Approximate values from a learned model for materials that may not exist (not first-principles results)

[ML-r²SCAN] Hf4Rh5In in Pca21: free-carrier plasma frequency = 3.11 eV
[ML-r²SCAN] Hf3RhC in Cmcm: free-carrier plasma frequency = 2.94 eV
[ML-r²SCAN] Y16Ba3Pd4V in P-31m: free-carrier plasma frequency = 1.42 eV
[ML-r²SCAN] Ta6Co16Si7 in Fm-3m: free-carrier plasma frequency = 1.59 eV
[ML-r²SCAN] La2Pd6B in P-3m1: free-carrier plasma frequency = 3.64 eV
[ML-r²SCAN] UAsP in P4/nmm: free-carrier plasma frequency = 2.10 eV
[ML-r²SCAN] Ca2Cu4AgGa3 in P-4m2: free-carrier plasma frequency = 5.62 eV
[ML-r²SCAN] Zr4FeNi in P4/mcc: free-carrier plasma frequency = 2.36 eV
[ML-r²SCAN] LaCoSc in Pnma: free-carrier plasma frequency = 2.29 eV
[ML-r²SCAN] YScMnNi3Ge4 in R3m: free-carrier plasma frequency = 2.88 eV
[ML-r²SCAN] Ca5Ti6Al9P3Pt2 in Pmm2: free-carrier plasma frequency = 1.97 eV
[ML-r²SCAN] Ba4ZnGaAg14 in P-4m2: free-carrier plasma frequency = 3.50 eV
[ML-r²SCAN] IrPtInSb in Pmn21: free-carrier plasma frequency = 4.49 eV
[ML-r²SCAN] Ca9Mg9ZnInGa4 in P4/mmm: free-carrier plasma frequency = 3.74 eV
[ML-r²SCAN] Mg2Co3Cu in R-3m: free-carrier plasma frequency = 5.31 eV
[ML-r²SCAN] TbMn2Si2 in I4/mmm: free-carrier plasma frequency = 2.62 eV
[ML-r²SCAN] Hf3Ga12FeNiRh3 in Cmcm: free-carrier plasma frequency = 2.68 eV
[ML-r²SCAN] Y3Co2Si7 in P42/m: free-carrier plasma frequency = 2.94 eV
[ML-r²SCAN] MgSi16Ag9Pd12 in P63/mmc: free-carrier plasma frequency = 3.75 eV
[ML-r²SCAN] SrPt2Ge7 in I4/mmm: free-carrier plasma frequency = 4.41 eV
[ML-r²SCAN] Ir3In2Sn2 in C2/m: free-carrier plasma frequency = 4.41 eV
[ML-r²SCAN] PrCr4CuGe2Ru3 in C2: free-carrier plasma frequency = 1.48 eV
[ML-r²SCAN] Ru3Rh3Pd2 in Immm: free-carrier plasma frequency = 5.99 eV
[ML-r²SCAN] NbCo2Au in Cmcm: free-carrier plasma frequency = 2.15 eV
[ML-r²SCAN] Tb4IrGa in R-3: free-carrier plasma frequency = 1.83 eV
[ML-r²SCAN] Mg13Au2 in P-1: free-carrier plasma frequency = 5.63 eV
[ML-r²SCAN] Ca8Pd16Pt9Au3 in P-1: free-carrier plasma frequency = 2.79 eV
[ML-r²SCAN] ordered Nd2Al3.75Ga1.25Cu3 in P4/mmm: free-carrier plasma frequency = 3.55 eV
[ML-r²SCAN] Sr3CaLa9Y3Ga16 in P4/mmm: free-carrier plasma frequency = 3.18 eV
[ML-r²SCAN] Ti3CoZn2 in P4/mmm: free-carrier plasma frequency = 2.54 eV
[ML-r²SCAN] BiRhPdO6 in P-31c: free-carrier plasma frequency = 1.40 eV
[ML-r²SCAN] Y6PdAs2Se3 in P-31m: free-carrier plasma frequency = 2.56 eV